Approximate values from a learned model for real and hypothetical materials.

compound & functional & interfacial energy γ [J/m²] \\
\hline
MgLa on diamond(001) & ML-r2SCAN & 2.7 \\
Ni5Ga3/Si(100) metal-semiconductor junction & ML-r2SCAN & 0.4 \\
WSi2/ZnTe(110) metal-semiconductor junction & ML-r2SCAN & 2.1 \\
NbGe2/GaAs(100) metal-semiconductor junction & ML-r2SCAN & 1.2 \\